Surrogate-model predictions

compound & functional & remark & result \\
\hline
β-Ag$_{2}$MoO$_{4}$(111)/orthorhombic Ca$_{3}$SiO(110) stack & estimated r2SCAN+rVV10 & - & separation work 1.67 J m⁻² \\
rhombohedral Ti$_{2}$O$_{3}$(0001)/rhombohedral InF$_{3}$(0001) stack & estimated r2SCAN+rVV10 & this method failed a lab check: work of separation & separation work 2.74 J m⁻² \\
Pnma Bi2S3(100) on I-42d MgGeP2(110) & estimated r2SCAN+rVV10 & - & separation work 0.61 J m⁻² \\
Pm-3m BaMoO3(110) on P63/m Nb3S4(11-20) & estimated r2SCAN+rVV10 & - & separation work 1.01 J m⁻² \\
Fm-3m TiC(100) on P4/nmm ZrSiS(001) & estimated r2SCAN+rVV10 & - & separation work 0.53 J m⁻² \\
hexagonal Hf$_{3}$Al$_{3}$C$_{5}$(0001)/bcc Na(111) stack & estimated r2SCAN+rVV10 & - & separation work 1.21 J m⁻² \\
tetragonal WSi$_{2}$(001)/hexagonal BaAgP(10$\bar{1}$0) stack & estimated r2SCAN+rVV10 & this method failed a lab check: work of separation & separation work 1.3 J m⁻² \\
cubic NiAl(111)/A-type Nd$_{2}$O$_{3}$(0001) stack & estimated r2SCAN+rVV10 & this method failed a lab check: work of separation & separation work 2.27 J m⁻² \\
CaCu5-type YCo$_{5}$(0001)/hexagonal Sr(0001) stack & estimated r2SCAN+rVV10 & - & separation work 2.44 J m⁻² \\
P63/mmc Ti3SiC2(0001) on I-42d CuBSe2(103) & estimated r2SCAN+rVV10 & this method failed a lab check: work of separation & separation work 3.06 J m⁻² \\
hexagonal LaZn$_{5}$(11$\bar{2}$1)/monoclinic MoO$_{2}$(010) stack & estimated r2SCAN+rVV10 & - & separation work 1.7 J m⁻² \\
cubic TaC(100)/PbFCl-type LaSF(001) stack & estimated r2SCAN+rVV10 & this method failed a lab check: work of separation & separation work 0.8 J m⁻² \\
tetragonal Sn(100)/rhombohedral Bi$_{4}$Te$_{3}$(10$\bar{1}$4) stack & estimated r2SCAN+rVV10 & this method failed a lab check: work of separation & separation work 0.71 J m⁻² \\
Pmmn Cu3Al(100) on Fm-3m Co2FeAl(110) & estimated r2SCAN+rVV10 & - & separation work 3.55 J m⁻² \\
tetragonal TiSb$_{2}$(101)/orthorhombic PtSi(011) stack & estimated r2SCAN+rVV10 & - & separation work 1.72 J m⁻² \\
orthorhombic SrRuO$_{3}$(100)/hexagonal TiB$_{2}$(0001) stack & estimated r2SCAN+rVV10 & - & separation work 4.17 J m⁻² \\
fcc Pd(110)/hexagonal K$_{3}$As(10$\bar{1}$0) stack & estimated r2SCAN+rVV10 & this method failed a lab check: work of separation & separation work 1.47 J m⁻² \\
Pm-3n Nb3Te(100) on Fm-3m NaF(100) & estimated r2SCAN+rVV10 & this method failed a lab check: work of separation & separation work 0.62 J m⁻² \\
hexagonal Hf$_{5}$Ge$_{3}$(10$\bar{1}$0)/α-Pt$_{2}$Si(112) stack & estimated r2SCAN+rVV10 & - & separation work 4.04 J m⁻² \\
fcc Cu(110)/cubic NiAl(111) stack & estimated r2SCAN+rVV10 & - & separation work 3.89 J m⁻² \\
AlB2-type ThNi$_{2}$(10$\bar{1}$1)/hexagonal ZnO(10$\bar{1}$0) stack & estimated r2SCAN+rVV10 & this method failed a lab check: work of separation & separation work 2.62 J m⁻² \\
orthorhombic ScSi(111)/cubic HfRu(100) stack & estimated r2SCAN+rVV10 & - & separation work 4.29 J m⁻² \\
cubic ScPt(110)/orthorhombic Ti$_{3}$B$_{4}$(001) stack & estimated r2SCAN+rVV10 & - & separation work 2.78 J m⁻² \\
P63/mmc Ru(0001) on P21/m ZrSe3(001) & estimated r2SCAN+rVV10 & this method failed a lab check: work of separation & separation work 1.8 J m⁻² \\
orthorhombic PdSi(011)/tetragonal Ba$_{2}$ZnN$_{2}$(110) stack & estimated r2SCAN+rVV10 & this method failed a lab check: work of separation & separation work 2.05 J m⁻² \\
P63/mmc Tc(0001) on P63mc CdBr2(0001) [4H polytype] & estimated r2SCAN+rVV10 & this method failed a lab check: work of separation & separation work 0.42 J m⁻² \\
cubic ThN(100)/tetragonal PbClF(001) stack & estimated r2SCAN+rVV10 & this method failed a lab check: work of separation & separation work 0.95 J m⁻² \\
L12 Ni$_{3}$Si(100)/cubic MgAu(100) stack & estimated r2SCAN+rVV10 & - & separation work 3.11 J m⁻² \\
PdCoO$_{2}$(01$\bar{1}$2)–Ce(111) interface & estimated r2SCAN+rVV10 & this method has passed no lab check, and failed one on pairs that react & ideal work of separation (W$_{sep}$) 3.45 J m⁻² \\
I4/mmm NbGa3(112) on Pbam Ru5Si3(010) & estimated r2SCAN+rVV10 & - & separation work 3.62 J m⁻² \\
cubic NiMnSb(100)/cubic CoAl(110) stack & estimated r2SCAN+rVV10 & - & separation work 3.56 J m⁻² \\
R-3 ZnTiO3(0001) on P-3m1 BaMg2P2(0001) & estimated r2SCAN+rVV10 & - & separation work 1.64 J m⁻² \\